Estimates for ideal, clean interfaces

crystal & theory & remark & work of separation [J/m²] \\
\hline
tetragonal PbTiO₃(100)/Bi₂Te₂Se(0001) stack & ML-estimated r2SCAN+rVV10 & - & 0.38 \\
V-terminated V₂AlC(0001)/CuPd(110) interface & ML-estimated r2SCAN+rVV10 & this method has passed no lab check, and failed one on pairs that react & 4.7 \\
Ca₃Ti₂O₇(100)/NdAlO₃(011̄2) stack & ML-estimated r2SCAN+rVV10 & - & 1.52 \\
Au(100)/Co₂B(211) stack & ML-estimated r2SCAN+rVV10 & - & 3.25 \\
V₃Sn(100)/ScN(100) stack & ML-estimated r2SCAN+rVV10 & this method failed a lab check: work of separation & 2.26 \\
RbI(100)/WO₃(001) stack & ML-estimated r2SCAN+rVV10 & - & 0.24 \\
In(001)/NiAs(101̄1) stack & ML-estimated r2SCAN+rVV10 & - & 1.9 \\
HgIn(101̄4)/1T'-MoTe₂(001) stack & ML-estimated r2SCAN+rVV10 & - & 0.62 \\
Sr₂Sn(001)/Cu₂CdSnS₄(001) stack & ML-estimated r2SCAN+rVV10 & - & 1.32 \\
HoHg(110)/SnSe(100) [Pnma] stack & ML-estimated r2SCAN+rVV10 & this method failed a lab check: work of separation & 1.46 \\
Pr₂O₂S(0001)/SrY₂O₄(100) stack & ML-estimated r2SCAN+rVV10 & - & 0.82 \\
NiMnSb(100)/TaTe₄(100) stack & ML-estimated r2SCAN+rVV10 & - & 1.47 \\